These notes report only estimates from a machine-learned model of what the named methods would give, not calculations or measurements. Some random noise has been added.

What does ML-r2SCAN+rVV10 give for the interfacial work of separation of ζ-Fe2N-type W2C(111) covered first with 10.2 H atoms per square nanometre and then with RuAl(110) (remark: this method has passed no lab check, and failed one on pairs that react)? about 2.5 J/m².
The ML-HSE06 prediction for the complex binding energy (sum of the two neutral formation energies minus that of the neutral pair) of substitutional H on the S site next to F occupying one S site in zinc-blende ZnS is about 1.7 eV.
Modelling the Ag(001)/TiSi2(111) (C49 structure) interface after the addition of 2.9 atoms/nm² of S (remark: this method has passed no lab check, and failed one on pairs that react) with ML-r2SCAN+rVV10, one finds that the work of separation (relaxed, with the impurity staying on whichever surface gives the lower energy) is 1.2 J/m2.
[ML-r2SCAN] The interface segregation energy (referenced to the dopant inside the semiconductor, negative if the best interface site attracts it) for a substitutional As atom at the plane of contact between Pt2Si and SiGe(110) (remark: an idealized interface) is -0.7 eV.
At the ML-HSE06 level, the binding energy (separated minus paired, all defects neutral) for the Cl_i defect and an extra Cl atom between lattice sites in adjacent positions in the MoS2 (P63/mmc) lattice is 0.8 eV.
Next is the H_i defect trapped by the Al4V cluster in Si (remark: all defects neutral), where ML-HSE06 puts the stepwise interstitial binding energy at about 1.65 eV.
As for the first-neighbour pair formed by interstitial Ta and interstitial Mn in bulk hexagonal BN (remark: all defects neutral), the defect-pair binding energy with ML-HSE06 comes out at about 1.15 eV.
Based on ML-r2SCAN, the interface segregation energy (referenced to the dopant inside the semiconductor, negative if the best interface site attracts it) for one Ni atom in an interstitial position at the interface of Mo3Ge on Si(110) (remark: an idealized interface) is estimated at -1.7 eV.
Our ML-HSE06 estimate of the pair binding strength (energy by which the neutral pair lies below its separate neutral constituents) for substitutional Al on the C site and a single B interstitial in adjacent positions in the C (Fd-3m) lattice is 7.9 eV.
